Ge–Te–S glass (35 at.% Ge, 40 at.% Te and 25 at.% S)
functional: ML-r2SCAN+rVV10
remark: a learned potential made the glass
Young's modulus of elasticity: 22.0 GPa

amorphous Sn27Ge22Te51
functional: ML-r2SCAN meta-GGA
remark: a learned potential made the glass
ε(0): 40.7